Formula; Symmetry; Theory; Remark; Result
BaLa2Co4SiO9; Pm; ML-DFT (r2SCAN); -; optical dielectric constant 5.51
K2Rb2CdCl6; P21; ML-r2SCAN+rVV10; -; effective hole mass 9.3 m₀
HfCuAgBr6; Pnnm; ML-r2SCAN+rVV10; -; effective hole mass 4.6 m₀
TbAg2Ga; Pnma; ML-DFT (r2SCAN); -; formation enthalpy -0.39 eV per atom
ZrB8Te2Au4; I4/m; ML-DFT (r2SCAN); without LO-TO splitting; ω_max(Γ) 1039 1/cm
RbAgHfTe3; P21/m; ML-hybrid DFT (HSE06); -; optical dielectric constant 7.75
amorphous As69Ta31 oxynitride with 14% N; -; ML-hybrid DFT (HSE06); a learned potential made the glass; estimated band gap (tail states included) 3.55 eV
Ge0.90625Sn0.09375/Al0.1875Ga0.8125As0.1875P0.375Sb0.4375 heterojunction on a (001) Si0.5625Ge0.4375 substrate; -; ML-HSE06+SOC; this method failed a lab check; valence band offset of Ge0.90625Sn0.09375 with respect to Al0.1875Ga0.8125As0.1875P0.375Sb0.4375 0.47 eV
In0.3125Al0.625Ga0.0625P/Al0.6875Ga0.3125As0.25P0.75 heterojunction on a (001) GaAs substrate; -; ML-HSE06+SOC; this method failed a lab check; valence band offset of In0.3125Al0.625Ga0.0625P with respect to Al0.6875Ga0.3125As0.25P0.75 -0.17 eV
amorphous NbSeS (atomic ratio Nb:Se:S = 32:40:28); -; ML-r2SCAN+rVV10; a learned potential made the glass; formation energy relative to the pure elements -0.78 eV per atom
BeCdSi2Sb4; I-4; ML-hybrid DFT (HSE06); -; estimated E_gap 1.01 eV
monolayer SnS2 on Sb(0001); -; ML-r2SCAN+rVV10; -; work of separation without relaxation 0.28 J/m^2